# ML estimates for materials that may not exist

compound & symmetry & case & theory & remark & result \\
\hline
amorphous Sn63Ga18Si11Ca8 oxide & - & - & ML-r²SCAN & a learned potential made the glass & static dielectric constant 12.8 \\
PbHf$_3$N$_2$ & P6$_3$/mmc, No. 194 & - & ML-r²SCAN & - & plasma energy in r2SCAN 4.31 eV \\
Zr$_{26}$SnO$_{54}$ & R$\bar{3}$m, No. 166 & - & ML-r²SCAN & - & hole mass 3.00 m_e \\
V$_5$MoSi$_{12}$ & P2/m, No. 10 & (31$\bar{1}$) surface plane & an ML model of the study of adsorption in HSE06 (starting from r2SCAN's structures) & - & adsorption energy of H by HSE06 -0.40 eV \\
In$_3$GaSb$_4$ & Cm, No. 8 & Ga/In site exchange, charge: 0 & ML-r²SCAN & - & energy to exchange two nearby atoms -0.15 eV \\
HoAlSi & P4/nmm & (001) surface & ML-r²SCAN & - & adsorption energy of H2O by r2SCAN -0.75 eV \\
Ti8Ru & I4/mmm & - & ML-r²SCAN & - & predicted band gap 0.00 eV \\
amorphous Si$_{27.8}$Mg$_{9.8}$O$_{56.9}$N$_{5.6}$ & - & - & ML-HSE06 & a learned potential made the glass & predicted gap with tail states 4.87 eV \\
amorphous Sc$_{21}$Si$_{16.5}$O$_{58.8}$N$_{3.8}$ & - & - & an ML model of a learned potential & - & density 3.15 g/cm³ \\
amorphous Zr$_{14}$Ti$_{11}$Hf$_{8.3}$O$_{66.7}$ & - & - & ML-r²SCAN & a learned potential made the glass & static dielectric constant 23.9 \\
amorphous Si$_{20.5}$Y$_{10.4}$Ta$_{2.1}$Ti$_{1.7}$O$_{65.3}$ & - & - & an ML model of a learned potential & - & density 3.52 g/cm³ \\
amorphous Zn$_{28.8}$La$_{14.6}$In$_{2.3}$O$_{54.2}$ & - & - & ML-r2SCAN with HSE06's shift & a learned potential made the glass; this method failed a lab check & predicted Tauc gap 3.20 eV \\